ML-r2SCAN+rVV10 gives Ag(001) in contact with ZrC(001) (rock salt type) (remark: this method failed a lab check) a work of separation W_sep of 1.67 J/m².
ML-r²SCAN gives orthorhombic CuMnIr6 in Pmmm a compression modulus of 293 GPa.
ML-r²SCAN gives CaZnAl3 in I4mm a plasma frequency of 4.74 eV.
ML-r2SCAN+rVV10 gives monolayer BiOI on graphite a W_ad (unrelaxed) of 0.26 J/m².
ML-r²SCAN predicts that CaHfAs2 in R-3m has a compression modulus of 78 GPa.
ML-r²SCAN predicts that Mg3Rh24Se in P21/c has a formation energy from the elements of -0.13 eV atom⁻¹.
ML-r2SCAN+rVV10 predicts that melt-quenched amorphous HfTaTiOx (Hf:Ta:Ti = 58:31:11) (remark: a learned potential made the glass) has a formation energy of -3.46 eV atom⁻¹.
ML-r2SCAN+rVV10 predicts that orthorhombic Sr2PtIrGe2 in Ibam has a plasma frequency of 3.00 eV.
ML-r2SCAN with HSE06's shift predicts that melt-quenched amorphous Ge-La-O-N (cation ratio Ge:La = 57:43, N/(N+O) = 0.46) (remark: a learned potential made the glass; this method failed a lab check) has an estimated Tauc gap energy E_T of 3.40 eV.
ML-HSE06 predicts that monoclinic SnIrS in P2_1/c has an estimated band gap E_g of 0.89 eV.
ML-r2SCAN with HSE06 band edges gives a Sr-for-Zn substitution (Sr_{Zn}) in trigonal zinc monosulfide in P3m1 (at the chemical potential limit most favorable to the defect) (remark: further charges may be stable) a formation energy (E_F = E_g/2) of 1.74 eV.
ML-r2SCAN+rVV10 gives cubic Rb7Mg4TlTe4 in P-43m an estimated band gap E_g of 0.67 eV.
ML-r²SCAN gives orthorhombic CdAlSbSe in Pca2_1 a high-frequency dielectric constant ε_∞ of 8.1.
ML-r²SCAN predicts that amorphous Sb32Ge9Se49Te10 (remark: a learned potential made the glass) has an ε_s of 23.8.
ML-r2SCAN+rVV10 gives monoclinic P2Te4O13 in P2_1/c a m_h of 3.3 m₀.
an ML model of a learned potential predicts that melt-quenched amorphous TaAlSiOx (Ta:Al:Si = 72:16:12) has a density ρ of 5.62 g/cc.